| crystal | symmetry | system | theory | remark | result |
|---|---|---|---|---|---|
| HfSnPbO4 | P63, hexagonal | - | ML-r²SCAN+rVV10 | - | rigidity modulus 26.2 GPa |
| Si6SbS3Se2 | C2/m, monoclinic | - | ML-r²SCAN+rVV10 | - | rigidity modulus 19.8 GPa |
| SrBiCuOSe2 | P21/m, monoclinic | - | ML-DFT (r2SCAN) | - | hole effective mass 1.68 m_e |
| platinum ditelluride/single-layer WSSe (Se side down) | - | - | ML-r²SCAN+rVV10 with HSE06 band edges | this method failed a lab check | electron barrier height 1.04 eV |
| Co2Cu10As3P2 | Cmcm, orthorhombic | - | ML-DFT (r2SCAN) | - | formation energy per atom -0.05 eV atom⁻¹ |
| film of cadmium(0001) on Sr-terminated strontium hafnate (010) | - | - | ML-r²SCAN+rVV10 with HSE06 band edges | - | electron barrier height 2.66 eV |
| CrBiSe3 | Pnma, orthorhombic | - | ML-r²SCAN+rVV10 | - | hole effective mass 0.91 m_e |
| Ba6TeSe2S3 | C2/m, monoclinic | - | ML-r²SCAN+rVV10 | without LO-TO splitting | highest phonon wavenumber at q = 0 (without LO–TO splitting) 198 1/cm |
| AlGaSb (87.5% Al)/indium phosphide on InAs(001) | - | - | ML-HSE06 + spin-orbit coupling | this method failed a lab check | barrier height for holes going from Al0.875Ga0.125Sb to InP 0.55 eV |
| Ca7Ni12VO32 | P1 | neutral O vacancy, O-rich | ML-r²SCAN+U | - | E_form 0.54 eV |
| molybdenum monocarbide/gallium nitride (10-10) stack | - | - | ML-DFT (r2SCAN) | - | interface energy per unit area 2.65 J m⁻² |
| La2IrZn7 | P-4m2 | - | ML-DFT (r2SCAN) | - | plasma energy 4.17 eV |